Predictions of a model fitted to DFT for known or invented materials:

At the ML-r2SCAN with hybrid band edges level, amorphous Sc2Hf2O7 on 4H-SiC (remark: a learned potential made the glass; this method failed a lab check) shows an electron barrier of 0.73 eV.

At the ML-r2SCAN with hybrid band edges level, a-In0.5Ga0.5O0.91N0.39 on top of Ge (remark: a learned potential made the glass; this method failed a lab check) shows an electron barrier of -0.44 eV.

According to ML-r2SCAN with hybrid band edges, a-Ca0.6Sr0.4O on top of GaAs (remark: a learned potential made the glass; this method failed a lab check) has an electron barrier of 1.26 eV.

According to ML-r2SCAN with hybrid band edges, amorphous Ta0.8Ho0.2O2.3 on 4H-SiC (remark: a learned potential made the glass; this method failed a lab check; 4f levels left out) has an electron barrier of 0.34 eV.